ML-r2SCAN meta-GGA predicts that TiPdGe [Pnma] has a Poisson ratio of 0.302. ML-r2SCAN meta-GGA predicts that La6Bi2Ga [P-62m] has a Poisson ratio of 0.279. ML-r2SCAN+rVV10 gives La6GeSb5 [C2/m] a Poisson ratio of 0.296. ML-r2SCAN meta-GGA gives YAgC [P6$_{3}$mc] a Poisson ratio of 0.324.